Estimates for ideal, clean interfaces

Crystal; Method; Remark; Work of separation W_sep [J/m2]
Pm-3m ScPd3(110) on Pm-3m YPd3(100); ML-predicted r2SCAN+rVV10; -; 3.57
film of Pt2Si (101) (I4/mmm) on MgAu (111) (Pm-3m); ML-predicted r2SCAN+rVV10; -; 2.3
film of RuO2 (100) (P42/mnm) on TaMoN (001) (P4/nmm); ML-predicted r2SCAN+rVV10; -; 2.71
film of Ti2C (100) (Fd-3m) on NbIr3 (100) (Pm-3m); ML-predicted r2SCAN+rVV10; -; 4.83
P21/m TaSe3(001) on P4132 Ta3Al2C(110); ML-predicted r2SCAN+rVV10; -; 2.07
P42/nmc Nb4O5(100) on Fm-3m ZrO2(111); ML-predicted r2SCAN+rVV10; this method failed a lab check: work of separation; 1.75
film of LaScO3 (001) (Pnma) on LaGaO3 (100) (Pnma); ML-predicted r2SCAN+rVV10; -; 3.09
film of PtTe2 (0001) (P-3m1) on Co (100) (Fm-3m); ML-predicted r2SCAN+rVV10; -; 1.83
film of AgBr (100) (Fm-3m) on SrMg2Sb2 (0001) (P-3m1); ML-predicted r2SCAN+rVV10; -; 0.91
film of TaB2 (0001) (P6/mmm) on Zr5Ge3 (0001) (P63/mcm); ML-predicted r2SCAN+rVV10; -; 4.3
film of TaN (11-20) (P-6m2) on Co (0001) (P63/mmc); ML-predicted r2SCAN+rVV10; -; 3.64
film of RbLuSe2 (0001) (R-3m) on CaMg2N2 (0001) (P-3m1); ML-predicted r2SCAN+rVV10; -; 0.19
P42/ncm AuBr(001) on F-43m TaRuSb(110); ML-predicted r2SCAN+rVV10; -; 1.49
film of Sc2S3 (001) (Fddd) on ScNiSb (110) (F-43m); ML-predicted r2SCAN+rVV10; -; 1.18
film of TiRe (100) (Pm-3m) on Zr5Te4 (100) (I4/m); ML-predicted r2SCAN+rVV10; -; 3.05
film of InBi (001) (P4/nmm) on W (100) (Im-3m); ML-predicted r2SCAN+rVV10; -; 2.82
film of Ni (110) (Fm-3m) on Pt3Te4 (0001) (R-3m); ML-predicted r2SCAN+rVV10; -; 2.42
film of TmIn3 (110) (Pm-3m) on IrGe4 (10-11) (P3121); ML-predicted r2SCAN+rVV10; -; 1.88
film of FePt (001) (P4/mmm) on Pr2O2Te (101) (I4/mmm); ML-predicted r2SCAN+rVV10; this method failed a lab check: work of separation; 1.59
P63/mmc WS2(0001) on P4/nmm BiOCl(001); ML-predicted r2SCAN+rVV10; -; 0.24
film of TbMg (100) (Pm-3m) on In (101) (I4/mmm); ML-predicted r2SCAN+rVV10; -; 2.27
Pm-3m ThRh3(111) on P63/mmc Ti2AlC(0001); ML-predicted r2SCAN+rVV10; -; 4.49
film of CuInTe2 (001) (I-42d) on AlP (100) (F-43m); ML-predicted r2SCAN+rVV10; -; 1.72
film of PtGe2 (101) (Pnnm) on RuO2 (100) (P42/mnm); ML-predicted r2SCAN+rVV10; -; 1.42
film of Ir (100) (Fm-3m) on Pd7Se2 (10-1) (P21/c); ML-predicted r2SCAN+rVV10; -; 3.94
film of HgPo (100) (Fm-3m) on WB (001) (I41/amd); ML-predicted r2SCAN+rVV10; -; 1.66
film of La2O3 (0001) (P-3m1) on BiVO4 (110) (C2/c); ML-predicted r2SCAN+rVV10; -; 0.9
Pb (111) on a B-terminated ReB2 (0001) substrate; ML-predicted r2SCAN+rVV10; this method has passed no lab check, and failed one on pairs that react; 1.01
film of Pr2O3 (110) (Ia-3) on LaGaO3 (001) (Pnma); ML-predicted r2SCAN+rVV10; -; 1.63
film of K2PdCl4 (111) (P4/mmm) on Sr2PdO3 (001) (Immm); ML-predicted r2SCAN+rVV10; -; 0.33
film of Zr5Ge3 (0001) (P63/mcm) on Th2N2Te (101) (I4/mmm); ML-predicted r2SCAN+rVV10; this method failed a lab check: work of separation; 1.91
film of C (0001) (P63/mmc) on CaMoO4 (001) (I41/a); ML-predicted r2SCAN+rVV10; this method failed a lab check: work of separation; 0.31